Learned estimates of DFT results for materials that may not exist (not calculations)

Within ML-RPBE, the (110) surface of Ca4GeSi in Cmmm is found to have an adsorption energy of N by RPBE of -0.5 eV.
the In$_{0.3125}$Al$_{0.3125}$Ga$_{0.375}$As/Cd$_{0.25}$Zn$_{0.75}$Se interface, coherently strained to (001)-oriented GaAs was studied in ML-HSE06+SOC (remark: this method failed a lab check), where its hole barrier from the first layer into the second equals 0.8 eV.
Within ML-r2SCAN+rVV10, SnSe (010) [Cmcm] on TiAlN$_2$ (001) [rock salt (100)] (remark: this method failed a lab check) is found to have a work of separation of 1.1 J/m².
orthorhombic Si$_9$Ge$_6$N$_{10}$O$_{15}$ in Cmc2$_1$ (T/K = 300) was studied in ML-r²SCAN, where its isotopically pure lattice thermal conductivity equals 17 W/(m K).
Within ML-r²SCAN, hexagonal KPd$_3$Hg$_2$ in P6/mmm is found to have an estimated band gap of 0.0 eV.
Cs2TiTlCl6 in P-4 was studied in ML-r2SCAN+U+rVV10, where its hole mass equals 8 m_e.
Within ML-r2SCAN+U, triclinic MnAlO$_3$ in P$\bar{1}$ is found to have a hole mass of 4 m_e.
amorphous Si–Ba–Y–O–N (37.5 at.% Si, 2.5 at.% Ba, 2.1 at.% Y, 12.1 at.% O and 45.7 at.% N) was studied in ML-r2SCAN+rVV10 (remark: a learned potential made the glass), where its formation energy equals -1.5 eV/atom.
a tetragonal Al$_3$In$_2$Ag$_{30}$Sn$_3$Sb$_2$(112) slab in P4/mmm was studied in ML-RPBE, where its adsorption energy of OH by RPBE equals -0.4 eV.
1L ZrS$_3$ contacted by Sn (100) was studied in ML-r2SCAN+rVV10 with HSE06 band edges (remark: this method failed a lab check), where its electron barrier equals 0.1 eV.
Ir and Ca on each other's sites in CaIr2Zn3 in Cmcm (charge: 0) was studied in ML-r²SCAN, where its energy to exchange two nearby atoms equals 2.8 eV.
InAlP$_2$ (001) contacted by Ti$_5$Si$_3$ was studied in ML-r²SCAN, where its interface energy equals 0.1 J/m².
triclinic KLiNi$_3$Te$_2$Se$_2$ in P1 was studied in ML-r²SCAN, where its shear modulus equals 13 GPa.
Within ML-HSE, tetragonal Mn$_3$Ni$_3$P$_4$O$_{14}$ in P4mm is found to have an estimated band gap of 3.6 eV.
Within ML-r²SCAN, trigonal Ca$_3$Zn$_5$InIr$_2$Au$_4$ in P3m1 is found to have a bulk modulus of 86 GPa.
Within ML-vdW-DF3-opt2, GeAs3Se6 in R3 is found to have an estimated band gap of 0.0 eV.
Within ML-r²SCAN, the (031) surface of CaHfO3 in Imma is found to have a surface energy of 1.4 J/m².
monoclinic Na$_2$PaP$_2$Te$_7$ in P2$_1$/c was studied in ML-r2SCAN+rVV10, where its electron effective mass equals 2.1 electron masses.
Within ML-r2SCAN+rVV10, Bi$_2$Ru$_2$O$_7$ (100) on CuBr (100) (remark: this method failed a lab check) is found to have a work of separation of 0.8 J/m².
amorphous Ti$_{22.2}$Nb$_{7.2}$Al$_{3.3}$O$_{67.3}$ was studied in ML-r2SCAN+rVV10 (remark: a learned potential made the glass), where its Young's modulus equals 113 GPa.
O vacancy hopping in monoclinic AlSi$_{31}$O$_{64}$ in C2 (ion charge: -2, path: the easiest) was studied in ML-r2SCAN on a learned potential's paths, where its migration barrier equals 1.2 eV.
Within ML-r2SCANh, ZrTi5O12 in Cm (remark: without LO-TO splitting) is found to have a highest zone-center phonon of 858 cm⁻¹.
Within ML-DD-RSH-CAM, As vacancy in Sr2ZnSbAs in Cmc21 (remark: further charges may be stable) is found to have a transition level above valence band (+1/0) of 0.8 eV.
Within ML-r²SCAN, the (110) surface of LiMgSb in F-43m is found to have an ionization energy of 4.6 eV.
Within ML-r2SCAN with HSE06 band edges, $\mathrm{O_{i}}$ in orthorhombic Pr$_2$Mo$_3$O$_{12}$ in Pbcn (remark: further charges may be stable; 4f levels left out) is found to have a transition level above valence band (+1/0) of 1.2 eV.
Y$_2$O$_3$ (110) (bixbyite structure) with an Au (001) overlayer was studied in ML-r2SCAN+rVV10 with HSE06 band edges, where its electron barrier equals 3.2 eV.
Within ML-r²SCAN, amorphous Hf56Zr44 oxynitride with 14% N (remark: a learned potential made the glass) is found to have a static dielectric constant of 23.
Within ML-r²SCAN, a triclinic Ba$_3$SrSbSeN(001) slab in P$\bar{1}$ (from the bulk band edges) is found to have an ionization energy of 2.4 eV.
a monoclinic Si$_2$Ge$_8$Te$_3$Se$_9$(010) slab in Cc (from the bulk band edges) was studied in ML-r2SCAN+rVV10, where its ionization energy equals 5.2 eV.
Within ML-r²SCAN, B and Cr on each other's sites in Cr2B in I4/mcm (charge: 0) is found to have an energy to exchange two nearby atoms of 4.1 eV.
Within an ML model of a learned potential, amorphous Ge36Si12S42Se10 is found to have a density of 3.2 g/cm³.
I4/mmm Ba2SnO4(001) on R-3m CsICl2(11-20) was studied in ML-r2SCAN+rVV10 (remark: this method failed a lab check), where its work of separation equals 0.3 J/m².